These calculated values have been blurred a little, so none is exact.

When vacancy-assisted diffusion of substitutional carbon on nitrogen sites in orthorhombic Si2N2O (neutral charge state) is treated with approximate r²SCAN, the two-dimensional migration barrier ΔEm in the (1 0 0) plane (upper limit) is 5.1 eV.
For substitutional Be on Ge or Si sites at the Ge/Si(111) interface (at a coverage of 1.95 × 10¹⁴ atoms cm⁻²), the energy of segregation from the silicon interior to the interface expected from approximate HSE06 is -1.21 eV.
This section concerns the Sn_In–N_O pair in bixbyite In2O3, whose pair binding energy (neutral pair from neutral constituents, positive = bound) in approximate HSE06 is about 1.4 eV.
At the approximate r²SCAN+rVV10 level, the work of separation W_sep for GaAs(110) on top of KLaS2(10-14) is 0.17 J m⁻².
Using approximate r²SCAN, we find that the [0 1 0] migration barrier for diffusion of interstitial nickel in θ-Al2O3 (2+ charge state, unpaired electrons: 2) is 0.74 eV.
The energy change on moving the impurity from the main interface site to the Ga site in the second atomic layer of In0.5Ga0.5P that approximate HSE06 assigns to an interfacial Be impurity occupying the Al, Ga or In site in the In0.5Al0.5P-on-In0.5Ga0.5P(001) heterostructure (at a coverage of 1.55 × 10¹⁴ atoms cm⁻²) is about 0.04 eV.
When the Si0.5Ge0.5/Si(001) heterostructure with an interfacial Ge or Si atom replaced by Sb (at a coverage of 1.69 × 10¹⁴ atoms cm⁻²) (remark: the alloy is an ordered stand-in) is treated with approximate HSE06, the energy of segregation from the silicon interior to the interface is 0.02 eV.
